Estimates, from a fitted model

ML-estimated band gap energy [eV]:
TlAlTe₂ (I4/mcm) is 1.2
Sr₃V₉CrN₁₉ is 1.0
Na₂Sn₃Ge₉Te₁₃ is 0.65
GaSe₀.₂₇Te₀.₇₃ is 1.6
CsSnP is 1.0
Sr2WS5 (C2/m) is 2.1
AgTiVO5 is 2.2
NaB3P2Se10 (I41/a) is 2.5
BaSrMgAs₂ (Cmc2₁) is 1.4
Zr₀.₉₄Na₀.₀₆MgSe₃ is 1.6
LaMoN3 is 1.1
Ca₂ZnAs₂ is 1.5
PbMo₀.₉₆W₀.₀₄O₄ is 3.6
K3Sb2AsSe11 is 1.6
IrClO (Pmmn) is 1.9
SrLiAsS₄ is 2.8
Cs₀.₉₈Rb₀.₀₂YHgSe₃ is 2.5
K₂Ga₂GeSe₁₀Ag₈ is 1.4
LiV₃(BiO₃)₄ is 1.8
La₀.₉₅In₀.₀₅N is 1.5
ZnS0.08Te0.92 is 2.2
La2Zn2Ga2Ag2S9 is 2.5
Dy₀.₀₁Tl₀.₉₉FeO₃ is 1.7
Cu₁.₉₅ZnSn₀.₁₄₈Ge₀.₂₂₂Si₀.₆₄Se₄ (Pmn2₁) is 1.7
Ba₂P₂I₀.₆O₅.₄ is 5.5
CsZn4Te12Ga5 is 1.7
BiSeCl is 1.5
Ba2GdIn0.86Ga0.14Te5 is 1.3
Al₀.₆Ga₀.₄Sb is 1.3
Ba₂SrAs₂ is 1.4
CaBe₁.₉₂Mg₀.₀₈N₂ is 3.4
Ce₂.₉₁Zr₀.₀₉MoO₇ is 1.9